Estimates, from a fitted model

# ML-estimated volume per atom [Å³ per atom]; ML-estimated bulk modulus [GPa]
GdPtSn 22 110
NaTe4P3O20 12.9 75
KNi2BaAl2O6F 13.2 90
K2NiSO4Br2 20 23
AgH10C5SClGe2 12.4 12
K6W6S2O25 15.7 35
SrBa3CN4 21 50
Eu2CrAsO7 12.3 140
orthorhombic Mo3Br2O10 (Pnma) 15.7 38
K2RbInMo3O12 17.8 31
TiVH9C2N2O5 8.9 30
ScSrTe 30 46
cubic Au0.85Pd0.15 (Fm-3m) 16.6 180
AgCa3Fe4O12 10.8 160
LaB2O4F 11.1 120
Re25Pt21 14.7 330
tetragonal BaMgIn3 (I-4m2) 29 38
Zn2Sb0.25P0.75N3 11.1 170
SrTb2Ge4O12 13.8 110
SmSCl 24 60
cubic LiMg4(CN2)3 (Im-3m) 11.7 80
Sr3V6N8O6 13.3 77
monoclinic Rb6YbAs3O9 (P2_1/c) 21 35
LaAsSe 25 75
Cs2NaCoC6N6 19.7 25
Rb2Zn0.06Fe0.94H2C5N6O2 16.6 20
N16H8Br4I3S12 (P-1) 17.8 12
Nd0.96Eu0.04H12S2NO12 9.8 30
Ca3Sr2Si3O12 13.3 100
P5Mo3 14.7 210
YTeCl 32 29
HgH4N2 10.9 24